Task: estimate the ML-r2SCAN result for amorphous zirconium tin zinc oxide (Sn/(Zr+Sn+Zn) = 0.36, Zn/(Zr+Sn+Zn) = 0.07) (remark: a learned potential made the glass).
Answer: static relative permittivity εr 19.0

Q: What does ML-r2SCAN+rVV10 give for NiAl(110) on ZnTiO3(0001) (ilmenite structure) (remark: this method failed a lab check)?
A: The work of separation is 1.22 J/m2.

Q: What does ML-r2SCAN with HSE06 band edges give for Si (111) covered by Mn₅Si₃ (remark: this method failed a lab check)?
A: The n-type Schottky barrier is 0.43 eV.

Task: estimate the ML-r2SCAN+rVV10 with HSE06 band edges result for MgSe₂ (100) on top of BaSnO₃ (110).
Answer: valence band offset Ev(MgSe₂) − Ev(BaSnO₃) 2.38 eV

Q: What does an ML model of the study of adsorption in HSE06+D4 (starting from r2SCAN's structures) give for Cu₁₁YSi(100) (space group #12)?
A: The adsorption energy E_ads of CO calculated using HSE06 with the D4 dispersion correction is -1.28 eV.

Task: estimate the ML-r2SCAN with HSE06 band edges result for an O antisite on the Cs site (O_Cs) in WCsAsO₆ (space group #46) (remark: further charges may be stable).
Answer: (0/-1) defect level above the top of the valence band 1.67 eV

Task: estimate the ML-r2SCAN with HSE06 band edges result for GaN (0001) covered by Zr₂Si (remark: this method failed a lab check).
Answer: n-type Schottky barrier 0.54 eV

Task: estimate the ML-r2SCAN+rVV10 result for the HfC (001)/W (110) interface (remark: this method failed a lab check).
Answer: work of separation 3.64 J/m2

Task: estimate the ML-r2SCAN result for BeRb₂O₂ (space group #12).
Answer: B0 32.2 GPa

Q: What does ML-r2SCAN give for CuLaSi(202̄3) (space group #194)?
A: The work function is 3.12 eV.

Task: estimate the ML-r2SCAN+rVV10 result for amorphous Sn37B30Al20Sr13 oxynitride with 7% N (remark: a learned potential made the glass).
Answer: volumetric mass density 4.58 g cm⁻³

Q: What does ML-r2SCAN give for Ag₃Mg₂Sr (space group #59)?
A: The bare plasma frequency ωpl is 5.15 eV.

Q: What does ML-r2SCAN give for SrCu6Sb4 (space group P-6)?
A: The intrinsic resistivity at 300 K is 38.0 uOhm cm.

Q: What does ML-r2SCAN+rVV10 with HSE06 band edges give for the FeRh (110)/SrCaSn (100) interface (remark: this method failed a lab check)?
A: The n-type Schottky barrier is 0.22 eV.

Task: estimate the ML-r2SCAN result for Al₂Ni₄MgSc (space group #166).
Answer: modulus of elasticity in shear 60 GPa

Task: estimate the ML-r2SCAN+rVV10 result for Cd₂Cs₃GeH₉ (space group #164).
Answer: E_form -0.16 eV per atom

Task: estimate the ML-r2SCAN+U result for Ac₂MgO₄ (space group #227).
Answer: effective hole mass 2.51 m₀

Q: What does ML-r2SCAN+rVV10 give for amorphous Hf-Zr-Ti-O (cation ratio Hf:Zr:Ti = 44:41:15) (remark: a learned potential made the glass)?
A: The tensile modulus is 141 GPa.

Task: estimate the ML-r2SCAN+rVV10 result for cubic CdS (110) on an Ag₂GeO₃ (001) substrate (remark: this method failed a lab check).
Answer: work of separation 1.17 J/m2

Task: estimate the ML-r2SCAN+rVV10 with HSE06 band edges result for CaTiO₃ (010) on top of InSb (110).
Answer: valence band offset Ev(CaTiO₃) − Ev(InSb) -3.17 eV

Q: What does ML-r2SCAN give for Ga₃ZnLa₃(113̄) (space group #12)?
A: The work function is 3.23 eV.

Task: estimate the ML-HSE06 + spin-orbit coupling result for the interface of CdS₀.₀₆₂₅Se₀.₆₂₅Te₀.₃₁₂₅ with In₀.₁₂₅Al₀.₀₆₂₅Ga₀.₈₁₂₅As₀.₀₆₂₅Sb₀.₉₃₇₅ (substrate: InAs(001)) (remark: this method failed a lab check).
Answer: conduction band offset Ec(In₀.₁₂₅Al₀.₀₆₂₅Ga₀.₈₁₂₅As₀.₀₆₂₅Sb₀.₉₃₇₅) − Ec(CdS₀.₀₆₂₅Se₀.₆₂₅Te₀.₃₁₂₅) 0.46 eV

Q: What does ML-r2SCAN+rVV10 with HSE06 band edges give for Fm-3m LiCl(100) on P-3m1 Pr2O3(0001) (remark: 4f levels left out)?
A: The valence band offset Ev(LiCl) − Ev(Pr₂O₃) is -1.07 eV.

Task: estimate the ML-r2SCAN+D3 result for amorphous S-Ga-Ge-Se (25 at.% Ga, 24 at.% Ge and 16 at.% Se, balance S) (remark: a learned potential made the glass).
Answer: formation energy per atom (ΔEf) -0.40 eV per atom